Surrogate-model predictions

A P_N substitution next to a Cl interstitial in wurtzite GaN was studied in surrogate HSE06 (remark: shallow levels aren't counted), where its +2/+1 charge-state transition energy above the VBM equals 0.19 eV.